Estimates, from a fitted model

# ML-estimated linear thermal expansion coefficient [10⁻⁶/K]; ML-estimated formation energy [eV/atom]; ML-estimated bulk modulus [GPa]
Er2CuGe4Te12 [P-1] | 14.0 -0.51 31.8
Mo0.5V0.5 [Im-3m] | 7.4 -0.12 219
Ir0.9Rh0.1 [Fm-3m] | 6.7 0.00 339
Fe4SiO4 | 10.4 -1.7 144
Na5In3F14 [P4/mnc] | 24.5 -2.9 45.1
As2CS3NF11 | 32.9 -1.5 10.2
Cs2Bi3PdF15 | 24.1 -2.3 25.3
MnCoC2O5 | 11.5 -1.5 97
Co0.27Sr0.73O | 13.3 -2.6 100
Tm0.08Dy0.92 [P6_3/mmc] | 10.2 -0.07 41.4
Sc2LaClO4 | 10.5 -3.7 99
Sr4ErFe3O10 | 9.8 -2.7 130
Ti3Si0.33Ge0.67C2 | 9.1 -0.9 176
Si0.4Ga0.6 | 12.4 -0.04 72
AlB4PTi6 | 8.5 -0.9 167
Ti2P2H4Se11 | 20.3 -0.45 16.9